monolayer MoTe2 on Al(110) by ML-r2SCAN+rVV10 → unrelaxed work of adhesion 0.58 J/m2
PrNd2Al2GaO9 (P-4m2) by ML-HSE06 with spin-orbit coupling where it matters, over all directions → conduction-band effective mass 0.59 m_e
BaTi4O9 (Pmmn), Al_Ti defect, in the growth that favours it most by ML-r2SCAN with HSE06 band edges (remark: further charges may be stable) → defect formation energy at mid-gap 0.45 eV
In0.125Al0.6875Ga0.1875As–InAs0.3125P0.6875 heterointerface (substrate: GaSb(001)) by ML-HSE06+SOC (remark: this method failed a lab check) → conduction band offset ΔE_c (positive if lower in In0.125Al0.6875Ga0.1875As) -0.52 eV
hexagonal VB2(10-11) contact on trigonal BaMg2P2(0001) by ML-r2SCAN+rVV10 with HSE06 band edges (remark: this method failed a lab check) → n-type SBH 0.34 eV
ReSi/InAlAs2(001) interface by ML-r²SCAN → specific interfacial energy 1.64 J/m2
fcc Pt(110) contact on tetragonal BaSrTi2O6(100) [perovskite (110)] by ML-r2SCAN+rVV10 with HSE06 band edges (remark: this method failed a lab check) → n-type SBH 0.63 eV
Sr2MgSb2 (Pmmn), (0 0 1) surface plane by ML-r2SCAN+rVV10 → surface energy per unit area 0.58 J/m2
Mn2Ir5Pt (I4/mmm) by ML-r²SCAN → ΔH_f -0.27 eV/atom
BaMnSnS4 (Fdd2) by ML-r2SCAN+rVV10 → hole effective mass 9.2 m_e
NiBi2/AlGaN2(000-1) interface by ML-r²SCAN → specific interfacial energy 1.92 J/m2
a-Si–C–N–H (56 at.% Si, 26 at.% C, 14 at.% N and 4 at.% H, density 2.433 g/cm³) by ML-r2SCAN+rVV10 (remark: a learned potential made the glass) → ΔE_form -0.03 eV/atom
Ir40Ti19Zr41 metallic glass by ML-r²SCAN (remark: a learned potential made the glass; the modulus is about 15% above a fully relaxed glass's) → modulus of elasticity in tension 107 GPa
α-FeSi2 on ZnO(000-1) by ML-r2SCAN with HSE06 band edges (remark: this method failed a lab check) → n-type SBH -0.04 eV
CrSiTe (P4/nmm), Si/Cr site exchange, charge: 0 by ML-r²SCAN → formation energy of a close antisite pair 2.36 eV
SrBiPtO6 (P312) by ML-r²SCAN → predicted energy gap 0.00 eV